# Estimates from a network trained on simulations

| crystal | space group | system | theory | ionisation energy [eV] |
|---|---|---|---|---|
| Mg18Hg17BeS36 | C2 | (40-1) surface | ML-DFT-r2SCAN | 6.19 |